{"formula": "Ba3Zn2Sc2P2O5", "sg": "I4/mmm", "case": "(100) surface", "xc": "ML-r2SCAN", "surface energy σ [J m⁻²]": 0.9}
{"formula": "tetragonal MgSnAs2", "sg": "No. 122", "case": "Co_Mg center", "xc": "ML-r2SCAN with HSE06 band edges", "remark": "further charges may be stable", "(0/-1) thermodynamic transition level above the valence band edge [eV]": 1.2}
{"formula": "Na5BaTaP4", "sg": "Cc", "case": "Ta migration by the vacancy mechanism, charge: 3, path: the easiest", "xc": "ML-r2SCAN+rVV10 on a learned potential's paths", "migration energy [eV]": 1.8}
{"formula": "amorphous iron-hafnium-cobalt (42 at.% Fe, 34 at.% Hf and 24 at.% Co)", "xc": "ML-r2SCAN", "remark": "a learned potential made the glass", "formation energy per atom [eV per atom]": 0.0}
{"formula": "Sn(100) on Sr-ended SrVO3(001) (cubic perovskite structure)", "xc": "ML-r2SCAN+rVV10", "remark": "this method failed a lab check", "interfacial work of separation [J m⁻²]": 0.7}
{"formula": "NbGe2 on InP(001)", "xc": "ML-r2SCAN", "interfacial energy [J m⁻²]": 1.0}
{"formula": "non-crystalline germanium-tellurium-selenium (49 at.% Ge, 25 at.% Te and 26 at.% Se)", "xc": "ML-r2SCAN+rVV10", "remark": "a learned potential made the glass", "Young's modulus of elasticity [GPa]": 29}
{"formula": "Mg0.3125Zn0.6875O/In0.125Al0.875N on GaN(10−10)", "xc": "ML-HSE06 + spin-orbit coupling", "remark": "this method failed a lab check", "ΔEv (first layer relative to the second layer) [eV]": 0.2}
{"formula": "Fe (110) on LaAlO3 (10−10)", "xc": "ML-r2SCAN+rVV10 with HSE06 band edges", "n-type Schottky barrier [eV]": 1.7}
{"formula": "orthorhombic Ni3Sb5", "sg": "No. 36", "xc": "ML-r2SCAN", "bulk modulus B [GPa]": 97}
{"formula": "Ga5TiO9F", "sg": "C2/m", "xc": "ML-r2SCAN", "average electron effective mass [m0]": 1.7}
{"formula": "Cs3Li4Mg12TlO16", "sg": "Pmc21", "xc": "ML-r2SCAN", "hole effective mass mh* [m0]": 3}
{"formula": "(010)-oriented orthorhombic CuZrO3 surface", "sg": "No. 62", "xc": "ML-r2SCAN+rVV10", "VBM depth below vacuum [eV]": 6.0}
{"formula": "orthorhombic ZnZrO3", "sg": "No. 29", "case": "at 300 K", "xc": "ML-r2SCAN", "isotopically pure lattice thermal conductivity [W m⁻¹ K⁻¹]": 3}
{"formula": "ScAs3Se6", "sg": "Pmn21", "xc": "ML-r2SCAN+rVV10", "average electron effective mass [m0]": 0.4}
{"formula": "non-crystalline Al-Sr-B-O (cation ratio Al:Sr:B = 67:20:13)", "xc": "ML-r2SCAN with HSE06's shift", "remark": "a learned potential made the glass; this method failed a lab check", "estimated Tauc-plot optical bandgap [eV]": 5.6}
{"formula": "(100)-oriented orthorhombic AgNdCuTe3 surface", "sg": "No. 63", "xc": "ML-r2SCAN", "workfunction [eV]": 5.1}
{"formula": "(111)-oriented monoclinic Y2SnTe4 surface", "sg": "No. 12", "case": "from the bulk band edges", "xc": "ML-HSE06", "VBM depth below vacuum [eV]": 4.7}
{"formula": "InGaAs (In fraction 0.3125)–AlAsP (P fraction 0.3125) heterointerface (substrate: AlAs0.25P0.75(001))", "xc": "ML-HSE06 + spin-orbit coupling", "remark": "this method failed a lab check", "ΔEv (first layer relative to the second layer) [eV]": 0.9}
{"formula": "In0.125Al0.875As0.4375Sb0.5625–InGaP (In fraction 0.9375) heterointerface (substrate: AlAs0.4375Sb0.5625(001))", "xc": "ML-HSE06 + spin-orbit coupling", "remark": "this method failed a lab check", "ΔEc (second layer relative to the first layer) [eV]": -0.7}
{"formula": "(10-1)-oriented monoclinic Rb2Y2Ti3O10 surface", "sg": "No. 14", "xc": "ML-r2SCAN+U+rVV10", "surface energy σ [J m⁻²]": 0.9}
{"formula": "monoclinic Ga3AlIn2", "sg": "No. 4", "xc": "ML-r2SCAN", "shear modulus [GPa]": 14}
{"formula": "trigonal SrCu2GeS4", "sg": "No. 154", "case": "Cl_S center, in the growth that favours it most", "xc": "ML-r2SCAN with HSE06 band edges", "remark": "further charges may be stable", "formation energy (EF = Eg/2) [eV]": 1.5}
{"formula": "orthorhombic VCoB", "sg": "No. 62", "xc": "ML-r2SCAN", "electron-phonon resistivity at 300 K [uOhm cm]": 65}
{"formula": "(310)-oriented monoclinic Zr5S surface", "sg": "No. 15", "xc": "ML-r2SCAN", "workfunction [eV]": 3.5}
{"formula": "orthorhombic C2H6ClN5", "sg": "No. 19", "xc": "ML-HSE06", "estimated energy gap [eV]": 5.7}
{"formula": "non-crystalline zirconium-arsenic-sulfur (6 at.% Zr, 21 at.% As and 73 at.% S)", "xc": "ML-r2SCAN with HSE06's shift", "remark": "a learned potential made the glass; this method failed a lab check", "estimated Tauc-plot optical bandgap [eV]": 2.1}
{"formula": "monoclinic W9Se6S11", "sg": "No. 12", "xc": "ML-r2SCAN+rVV10", "shear modulus [GPa]": 38}
{"formula": "(100)-oriented monoclinic Lu4Ru3 surface", "sg": "No. 15", "xc": "ML-r2SCAN", "workfunction [eV]": 3.0}
{"formula": "tetragonal Cs2NaTaTe4", "sg": "No. 121", "xc": "ML-r2SCAN+rVV10", "remark": "without LO-TO splitting", "top zone-centre optical mode [cm^-1]": 223}
{"formula": "(0001)-oriented trigonal Th2N2S surface", "sg": "No. 164", "case": "from the bulk band edges", "xc": "ML-HSE06", "VBM depth below vacuum [eV]": 5.8}
{"formula": "trigonal Sr3B3SbSi2O14", "sg": "No. 150", "case": "Mo_Sb center, in the growth that favours it most", "xc": "ML-r2SCAN with HSE06 band edges", "remark": "further charges may be stable", "formation energy (EF = Eg/2) [eV]": 0.3}